## ZnTe$_2$ in P4$_3$2$_1$2, nitrogen-on-tellurium substitution, in the growth that favours it most
ML-r²SCAN with HSE06 band edges results
remark: further charges may be stable
defect formation energy E^f for a mid-gap Fermi level: 2.76 eV